| Formula | Symmetry | Functional | Result |
|---|---|---|---|
| tetragonal K4Nb8SiO18(PO4)4 | P-4m2, tetragonal | ML-r²SCAN shifted to the HSE06 gap | α_direct at λ = 589 nm 0 per μm |
| BaCeReCl6 | F-43m | ML-r²SCAN shifted to the HSE06 gap | Abbe value 26 |
| orthorhombic Hf4Fe3S | Pmmm, orthorhombic | ML-DFT-r2SCAN | root-mean-square Fermi velocity 3.6 ×10⁵ m/s |
| tetragonal Ni2TiPt9 | P4/mmm, tetragonal | ML-DFT-r2SCAN | root-mean-square Fermi velocity 3.0 ×10⁵ m/s |